Estimated by a model fitted to DFT

- 4H-carborundum, Ni_i–In_Si pair: estimated HSE06 hybrid DFT complex binding energy ((In_Si-Ni_i)⁻ from In_Si⁻ + Ni_i⁰, isolated defects minus complex) 0.26 eV
- sphalerite (zinc(II) sulfide), S_i–La_Zn pair: estimated HSE06 hybrid DFT complex binding energy (p-type limit, EF = Ev, isolated defects minus complex) -0.39 eV
- monoclinic hafnium dioxide (space group #14), Mn_i–Cr_i pair: surrogate HSE06 hybrid DFT complex binding energy (Fermi level at the host's own trapped hole's level, isolated defects minus complex) -3.38 eV
- wurtzite gallium(III) nitride, Y_Ga–Si_Ga pair: ML-estimated HSE06 hybrid DFT complex binding energy (neutral pair from neutral constituents, isolated defects minus complex) 0.14 eV
- elemental silicon-I, Mn_i–Co_i pair: surrogate HSE06 hybrid DFT complex binding energy ((Co_i-Mn_i)⁺ from Co_i⁺ + Mn_i⁰, isolated defects minus complex) 0.47 eV
- diamond-cubic germanium, Cr_i–Ga_Ge pair: ML-estimated HSE06 hybrid DFT complex binding energy ((Ga_Ge-Cr_i)⁺ from Ga_Ge⁻ + Cr_i²⁺, isolated defects minus complex) 0.81 eV
- hexagonal lanthanum(III) oxide (space group #164), Zr_La–Ag_La pair: ML-estimated HSE06 hybrid DFT complex binding energy ((Ag_La-Zr_La)³⁻ from Ag_La²⁻ + Zr_La⁻, isolated defects minus complex) 0.2 eV
- baddeleyite (zirconium oxide), N_i–Ba_Zr pair: ML-HSE06 hybrid DFT complex binding energy (neutral pair from neutral constituents, isolated defects minus complex) 2.93 eV
- tungstenite (tungsten disulphide) (space group #194), K_i–Zn_W pair: estimated HSE06 hybrid DFT complex binding energy ((Zn_W-K_i)⁻ from Zn_W²⁻ + K_i⁺, isolated defects minus complex) 1.17 eV
- InGaZnO4 (indium gallium zinc oxide) (space group #10), V_O–Zn_O pair, long-range-ordered alloy: ML-predicted HSE06 hybrid DFT complex binding energy (p-type limit, EF = Ev, isolated defects minus complex) -1.28 eV
- B4 zinc(II) oxide, Sr_Zn–P_O pair: ML-HSE06 hybrid DFT complex binding energy (neutral pair from neutral constituents, isolated defects minus complex) -0.03 eV
- HfZrO4 (space group Pc), K on Zr's site next to a vacancy of Hf, an ordered alloy: ML-HSE06 hybrid DFT complex binding energy ((K_Zr-V_Hf)⁵⁻ from K_Zr³⁻ + V_Hf²⁻, isolated defects minus complex) 0.84 eV
- zircon-type ZrSiO4, Ta_Zr–As_O pair: ML-predicted HSE06 hybrid DFT complex binding energy ((As_O-Ta_Zr)⁺ from As_O⁰ + Ta_Zr⁺, isolated defects minus complex) 0.5 eV
- BN (space group F-43m), Mg on B's site next to Sb on B's site: ML-estimated HSE06 hybrid DFT complex binding energy ((Mg_B-Sb_B)⁰ from Mg_B⁻ + Sb_B⁺, isolated defects minus complex) 0.93 eV
- cubic indium sesquioxide, I_O–F_O pair: ML-HSE06 hybrid DFT complex binding energy ((F_O-I_O)²⁺ from F_O⁺ + I_O⁺, isolated defects minus complex) -0.12 eV
- rutile germanium oxide (space group #136), Li_i–Cu_i pair: ML-HSE06 hybrid DFT complex binding energy ((Cu_i-Li_i)²⁺ from Cu_i⁺ + Li_i⁺, isolated defects minus complex) 0 eV